Surrogate-model predictions (not calculations):

Formula & Symmetry & Functional & Vibrational free energy (200 K) [meV/atom] \\
\hline
Cu2AlS3 & Imm2 & ML-r²SCAN+rVV10 & 26.1 \\
Sc3TlGaCo5S13 & P21 & ML-r2SCAN & 23.9 \\
Na2CdSiO4 & Pmn21 & ML-r2SCAN & 56.6 \\
BaGdAsO₆ & P312, trigonal & ML-r2SCAN & 50.4 \\
Ba₃Zn₃(TeO₆)(AsO₄)₂ & P321, trigonal & ML-r2SCAN & 48.0 \\
LiGdUF8 & I-4 & ML-r²SCAN+U+rVV10 & 33.5 \\
ScPd₂ & I4/mmm, tetragonal & ML-r2SCAN & 0.6 \\
platinum(II) sulfide (PtS) & P3m1, trigonal & ML-r²SCAN+rVV10 & 23.5 \\
type IV KGdP₄O₁₂ & - & ML-r2SCAN & 84.1 \\
La₂RhCrO₆ & C2/m, monoclinic & ML-r²SCAN+U & 49.6 \\
NaTaO3 & R-3 & ML-r2SCAN & 53.3 \\
SiV₄S₈ & F-43m, cubic & ML-r2SCAN & 37.5 \\
BaSbO2At & Cmcm & ML-r²SCAN+rVV10 & 11.3 \\
MgBiF₅ & P2₁/c, monoclinic & ML-r2SCAN & 31.4 \\
Cs9Sc7Hg3S18 & P-1 & ML-r²SCAN+rVV10 & -1.6 \\
Ho₃BiO₆ & Cmc2₁, orthorhombic & ML-r2SCAN & 37.2 \\
LiSc₅S₈ & F-43m, cubic & ML-r2SCAN & 27.5 \\
Pb2MnO3 & C2/c & ML-r²SCAN+U & 20.6 \\
Cu₂SnO₃ & Pnma, orthorhombic & ML-r2SCAN & 36.6 \\
ZnSbP & P4₁2₁2, tetragonal & ML-r²SCAN+rVV10 & 8.3 \\
U₄Zn₄B₃AsSe₆O₁₈ & P-31c, trigonal & ML-r2SCAN & 52.6 \\
HgGa4As4Te & R3m & ML-r²SCAN+rVV10 & 0.0 \\
Sr₂SbNbO₆ & P3, trigonal & ML-r²SCAN+U & 37.2 \\
Ba₂Zn₃In₅CoBi₂ & Fdd2, orthorhombic & ML-r2SCAN & -24.2 \\
CaNiO₃ & Pnma, orthorhombic & ML-r2SCAN & 54.8 \\
Sr₃YInO₆ & R-3c, rhombohedral & ML-r²SCAN+U & 34.7 \\
C₁₄H₂₀ClN & P2₁, monoclinic & ML-r²SCAN+rVV10 & 201.0 \\
AgTl2MoF6 & Fm-3m & ML-r²SCAN+U & -4.3 \\
V₃Be₂N & P4₁32, cubic & ML-r2SCAN & 72.2 \\
dimolybdenum carbide (Mo₂C) & P6₃/mmc, hexagonal & ML-r2SCAN & 49.2 \\
Cs3Pa2Se5F2 & I4/mmm & ML-r²SCAN+rVV10 & -18.5 \\
NaNdSe2 & R-3m & ML-r²SCAN+rVV10 & -6.4 \\